Output of a DFT surrogate:

Al2 Se3 (No. 12), nickel incorporated on the selenium sublattice | ML-r2SCAN+rVV10 with HSE06 band edges (remark: further charges may be stable) | ε(0/−) − E$_{v}$ 1.52 eV
Ga4 Hg1 P4 Se1 (No. 160), germanium incorporated on the phosphorus sublattice | ML-r2SCAN with HSE06 band edges (remark: further charges may be stable) | ε(0/−) − E$_{v}$ 0.14 eV
Li1 Mn1 O3 (No. 12), hafnium incorporated on the manganese sublattice | ML-HSE (remark: further charges may be stable) | ε(0/−) − E$_{v}$ 1.51 eV
Au2 Ba1 S2 (No. 141), barium antisite on the gold site | ML-HSE (remark: further charges may be stable) | ε(0/−) − E$_{v}$ 2.36 eV
B1 Ca1 Ga1 O4 (No. 37), gallium antisite on the boron site | ML-HSE (remark: further charges may be stable) | ε(0/−) − E$_{v}$ 5.66 eV
AlN (P42/mnm), N vacancy | ML-r2SCAN with HSE06 band edges (remark: further charges may be stable) | ε(0/−) − E$_{v}$ 4.68 eV
B4 Hg1 S8 Sr1 (No. 1), sulfur interstitial | ML-HSE (remark: further charges may be stable) | ε(0/−) − E$_{v}$ 2.29 eV
Mg3WN4 (Pmn21), Nb on W's site | ML-DD-RSH-CAM (remark: further charges may be stable) | ε(0/−) − E$_{v}$ 1.28 eV